Estimates for ideal, clean interfaces

[estimated r²SCAN+rVV10] cubic LaSb (100) covered by hexagonal Co (10-11): work of separation = 2.2 J/m²
[estimated r²SCAN+rVV10] hexagonal NbN (10-11) covered by tetragonal Sn (100): work of separation = 2.7 J/m²
[estimated r²SCAN+rVV10] Cmc21 MoP2(010) on P42/mnm MgH2(110) (remark: this method failed a lab check: work of separation): work of separation = 0.9 J/m²
[estimated r²SCAN+rVV10] hexagonal GaN (10-10) covered by hexagonal Zr2InN (10-10) (remark: this method failed a lab check: work of separation): work of separation = 1.9 J/m²
[estimated r²SCAN+rVV10] tetragonal FePd (001) covered by cubic LiZn (100): work of separation = 2.8 J/m²
[estimated r²SCAN+rVV10] orthorhombic SrGa2Te4 (110) covered by hexagonal NiSb (0001) (remark: this method failed a lab check: work of separation): work of separation = 1.8 J/m²
[estimated r²SCAN+rVV10] R3m NiS(11-20) on P63/mmc Ti3SiC2(0001): work of separation = 4.1 J/m²
[estimated r²SCAN+rVV10] Ti-terminated Mn5Si3-structured Ti5Si3 (0001)/Au (111) interface (remark: this method has passed no lab check, and failed one on pairs that react): work of separation = 3.3 J/m²
[estimated r²SCAN+rVV10] tetragonal In (110) covered by hexagonal WC (10-11): work of separation = 2.5 J/m²
[estimated r²SCAN+rVV10] Pm-3m PdCu3(100) on F-43m AlAs(100) (remark: this method failed a lab check: work of separation): work of separation = 2.2 J/m²
[estimated r²SCAN+rVV10] cubic Sr3BiN (110) covered by cubic KBr (110): work of separation = 0.4 J/m²
[estimated r²SCAN+rVV10] Pnma IrSi(011) on P63/mmc AuSn(10-10): work of separation = 2.1 J/m²
[estimated r²SCAN+rVV10] cubic ZrIr3 (100) covered by hexagonal Er (10-10): work of separation = 4.9 J/m²
[estimated r²SCAN+rVV10] trigonal La2O2S (0001) covered by tetragonal AuBr (001): work of separation = 0.2 J/m²
[estimated r²SCAN+rVV10] Pnma Ir3Si4(100) on P43212 Y2Ge2O7(100) (remark: this method failed a lab check: work of separation): work of separation = 1.9 J/m²
[estimated r²SCAN+rVV10] tetragonal Ta2Si (101) covered by tetragonal BaNb4O6 (001): work of separation = 1.9 J/m²
[estimated r²SCAN+rVV10] Cmcm ScGe2(010) on Pmmn Cu3Sn(001): work of separation = 1.9 J/m²
[estimated r²SCAN+rVV10] rock salt-structured NbC (110)/Ag (111) interface (remark: this method has passed no lab check, and failed one on pairs that react): work of separation = 2.6 J/m²
[estimated r²SCAN+rVV10] rhombohedral GeTe (11-20) covered by cubic Na (110) (remark: this method failed a lab check: work of separation): work of separation = 0.8 J/m²
[estimated r²SCAN+rVV10] P63/mmc Cd(0001) on I4/mmm Sr4P2O(001) (remark: this method failed a lab check: work of separation): work of separation = 0.9 J/m²
[estimated r²SCAN+rVV10] hexagonal Ru (0001) covered by hexagonal Ti (10-11): work of separation = 5.5 J/m²
[estimated r²SCAN+rVV10] monoclinic MgMoO4 (110) covered by tetragonal IrO2 (101) (remark: this method failed a lab check: work of separation): work of separation = 1.4 J/m²
[estimated r²SCAN+rVV10] Pm-3m LuMg(111) on Fm-3m CeO2(111) (remark: this method failed a lab check: work of separation): work of separation = 2.5 J/m²
[estimated r²SCAN+rVV10] cubic Na2O (111) covered by orthorhombic HfTe5 (010) (remark: this method failed a lab check: work of separation): work of separation = 0.3 J/m²
[estimated r²SCAN+rVV10] Pm-3m ScAl3(110) on P42/mnm IrO2(110): work of separation = 4.1 J/m²
[estimated r²SCAN+rVV10] TaN (10-10) (P-62m) covered by cubic ScB12 (100): work of separation = 4.2 J/m²
[estimated r²SCAN+rVV10] cubic Mo3Si (110) covered by cubic SrMg (110): work of separation = 2.3 J/m²
[estimated r²SCAN+rVV10] cubic GaAs (111)B covered by cubic GaP (111)B: work of separation = 1.9 J/m²
[estimated r²SCAN+rVV10] Im-3m Nb(110) on Fd-3m HfMo2(111): work of separation = 5.4 J/m²
[estimated r²SCAN+rVV10] C2/c Ba2ZnO3(010) on Cmc21 Ge2ON2(110): work of separation = 1.3 J/m²
[estimated r²SCAN+rVV10] Sn-terminated 211 MAX-structured Zr2SnC (0001)/CoAl (110) interface (remark: this method has passed no lab check, and failed one on pairs that react): work of separation = 2.9 J/m²
[estimated r²SCAN+rVV10] cubic ZnSe (110) covered by tetragonal SnF4 (001): work of separation = 0.2 J/m²